ML-r²SCAN gives LaFeAsSi in P21/m an elastic tensor component C$_{11}$ of 153 GPa.
ML-r²SCAN+rVV10 gives AgAu$_2$SiS$_4$ in I$\bar{4}$2m a DOS at E$_F$ of 0.78 per eV per atom.